Estimates, from a fitted model

# ML-estimated total thermal conductivity [W m⁻¹ K⁻¹]; ML-estimated formation enthalpy [eV/atom]; ML-estimated Debye characteristic temperature [K]; ML-estimated modulus of rigidity [GPa]
FeBrO 6.9 -1.25 230 18.7
SrMgSn2O6 3.90 -2.51 510 85
InCu0.45Ag0.5Te1.95S0.05 1.37 -0.31 170 16.6
RbInTe2 (I4/mcm) 0.91 -0.82 140 11.3
Sc0.42Al0.58N 11.0 -1.81 750 96
NiMg(CO3)2 6.2 -1.90 660 70
Zn0.97Be0.03Se 8.7 -0.86 280 29.6
V1.1Se0.38Te1.62 2.65 -0.49 180 16.8